Surrogate-model predictions

{"compound": "Al2O3", "space_group": "R-3c", "system": "Ni migration by the interstitial mechanism, corundum, charge +3", "method": "ML-predicted r²SCAN", "migration barrier [eV]": 3.31}
{"compound": "2H-WS₂", "system": "Mg-N pair (MgW–NS)", "method": "surrogate HSE", "binding energy of the complex (neutral defects, energy released on pairing) [eV]": 0.59}
{"compound": "tetragonal GeO₂", "system": "Mg-Sn pair (MgGe–SnGe)", "method": "ML-HSE", "binding energy of the complex ((Mg_Ge-Sn_Ge)⁻ from Mg_Ge⁻ + Sn_Ge⁰, energy released on pairing) [eV]": 0.09}
{"compound": "bixbyite In2O3", "space_group": "Ia-3", "system": "Sb on In's site next to interstitial C", "method": "ML-predicted HSE", "remark": "shallow levels aren't counted", "ε(6+/4+) − E_v [eV]": 0.91}